Approximate values from a learned model (not simulated directly)

We ran ML-HSE06+D3 on In₃MoS₆ (indium molybdenum sulfide) (space group No. 58) and found that its estimated bandgap energy is 1.39 eV.
When the (102) surface of CsMgMnBi₂ intermetallic (space group No. 131) is calculated with ML-r2SCAN meta-GGA, the workfunction is 3.35 eV.
We ran ML-r2SCAN+rVV10 on Cu₂MnAlO₄ (copper manganese aluminum oxide) (space group No. 121) and found that its shear elastic modulus is 27.2 GPa.
When Fm-3m Al(111) on Fm-3m La(100) is calculated with ML-r2SCAN+rVV10 (remark: this method failed a lab check), the W_sep is 2.04 J/m².
When Y2RuO6 (space group P-1) is calculated with ML-r2SCAN meta-GGA, the lattice contribution to the thermal conductivity at 300 K (directional average, single isotope per element, r2SCAN + BTE) is 5.8 W/m-K.
We ran ML-r2SCAN+rVV10 on C3H9Br3As2 (space group P21/c) and found that its mh* is 2.80 m_0.
When ZrVCo4 (space group F-43m) is calculated with ML-r2SCAN meta-GGA, the Drude plasma frequency is 3.01 eV.
We ran ML-HSE06 on a learned potential's paths on Cl vacancy migration in C₃H₄Cl₂N₄O₄ (space group No. 9) (ion charge: 3, path: the easiest) and found that its Em is 0.79 eV.